formula & symmetry & theory & m*$_{DOS}$,h [m₀] \\
\hline
FeCoSn$_{2}$Se$_{2}$O$_{12}$ & C2/m & ML-r2SCAN & 9.0 \\
HfOF$_{2}$ & Pnna & ML-r2SCAN & 5.0 \\
Rb$_{3}$La$_{3}$PaS$_{8}$ & R-3m & ML-r2SCAN+rVV10 & 10.0 \\
SrLaAsS & R3m & ML-r2SCAN+rVV10 & 1.56 \\
RbAcHfO$_{4}$ & I4mm & ML-r2SCAN & 8.5 \\
Sr$_{2}$Y$_{2}$O$_{5}$ & Pnnm & ML-r2SCAN & 3.47 \\
RbK3PO3N & P213 & ML-r2SCAN & 17.2 \\
TbMnMo$_{6}$W$_{3}$S$_{8}$O$_{8}$ & P1 & ML-r2SCAN+rVV10 & 3.64 \\
CsKLi4Sb2 & Pmm2 & ML-r2SCAN+rVV10 & 1.38 \\
La6Y3Ti7Te6O15 & P1 & ML-r2SCAN+U & 4.3 \\
Ba3CoNb2O9 & P21/c & ML-r2SCAN+U & 7.0 \\
Ba$_{6}$OSe$_{3}$S$_{2}$ & C2/m & ML-r2SCAN+rVV10 & 2.02 \\
RbNbO$_{3}$ & Cmcm & ML-r2SCAN & 8.3 \\
Pb$_{2}$VO$_{2}$(SeO$_{3}$)$_{2}$F & P2$_{1}$ & ML-r2SCAN & 6.4 \\
C24H20Mn3N10O10 & P-1 & ML-r2SCAN+rVV10 & 11.3 \\
TeTaO4 & Amm2 & ML-r2SCAN & 2.51 \\
Cs$_{4}$MnSbBr$_{12}$ & C2/c & ML-r2SCAN+U+rVV10 & 3.87 \\
La$_{2}$GeBrF & P3m1 & ML-r2SCAN+rVV10 & 4.8 \\
EuHf$_{8}$Ta$_{7}$O$_{32}$ & C2/c & ML-r2SCAN+U & 9.1 \\
LiZr$_{2}$(VO$_{4}$)$_{3}$ & P6$_{3}$mc & ML-r2SCAN & 7.4 \\
NaTl2SbCl6 & P21/c & ML-r2SCAN+rVV10 & 4.5 \\
Mg$_{3}$(GaO$_{3}$)(OH)$_{2}$F & Pm & ML-r2SCAN & 7.0 \\
Na$_{4}$SnO$_{4}$ & C2/m & ML-r2SCAN & 11.9 \\
GaSiSeS & P3m1 & ML-r2SCAN+rVV10 & 1.59 \\